ML estimates for possibly hypothetical materials (not simulated directly).

| Crystal | Symmetry | System | Functional | Remark | Result |
|---|---|---|---|---|---|
| KMgVF₆ | No. 74 | - | ML-r2SCAN+U and HSE06 | - | electronic permittivity 2.02 |
| LaLuO3/Ba0.5Ca0.5TiO3 on AgNbO3(001) | - | - | an ML model of a dielectric-dependent hybrid + SOC | this method failed a lab check | electron barrier from the first layer into the second -3.47 eV |
| Na3InP2 | P21/c | P on In's site, in the growth that favours it most | ML-r2SCAN+rVV10 with HSE06 band edges | further charges may be stable | formation energy with Fermi level in mid gap 1.28 eV |
| ScTa₂FN₂ | No. 166 | - | ML-r²SCAN | - | bulk modulus 184 GPa |
| Rh₂ZrS₅ | No. 12 | V_S | ML-DD-RSH-CAM | further charges may be stable | transition level above valence band (0/-1) 0.93 eV |
| BaSm₂PtO₅ | No. 127 | N_O | ML-DD-RSH-CAM | further charges may be stable; 4f levels left out | transition level above valence band (0/-1) 2.19 eV |
| Ba₂CaAl₂As₄ | No. 12 | Si_As | ML-DD-RSH-CAM | further charges may be stable | transition level above valence band (0/-1) 0.24 eV |
| Na₂MgSiO₄ | No. 7 | - | ML-HSE | without LO-TO splitting | top optical phonon 956 cm-1 |
| Mg₂(PO₄)Br | No. 33 | - | ML-r²SCAN | - | electronic permittivity 2.75 |
| Mg₂Sn₄O₁₁ | No. 2 | V_Sn[0], Sn-rich | ML-r2SCAN+rVV10 | - | defect formation energy 9.41 eV |
| chalcopyrite copper aluminium ditelluride | - | Mg_Al, in the growth that favours it most | ML-r2SCAN+rVV10 with HSE06 band edges | further charges may be stable | formation energy with Fermi level in mid gap -0.28 eV |
| Nb₃PN | No. 63 | - | ML-r²SCAN | - | energy of formation -1.07 eV/atom |
| GaAs₁₋ₓSbₓ (x = 0.5)/Al₀.₃₁₂₅Ga₀.₆₈₇₅As₀.₆₈₇₅Sb₀.₃₁₂₅ heterostructure grown on InP(001) | - | - | ML-HSE06 + SOC | this method failed a lab check | hole barrier from the first layer into the second 0.20 eV |
| SrAgTeF | No. 129 | (102) face | ML-r2SCAN+rVV10 | - | ionization energy 3.96 eV |
| non-crystalline Al₀.₇₈Sc₀.₂₂O₁.₀₅N₀.₃ | - | - | ML-r²SCAN | a learned potential made the glass | formation energy -2.77 eV/atom |
| non-crystalline Te₀.₅₁Sc₀.₄₉O₀.₇₄N₀.₆₈ | - | - | ML-r2SCAN+rVV10 | a learned potential made the glass | Young's modulus 73 GPa |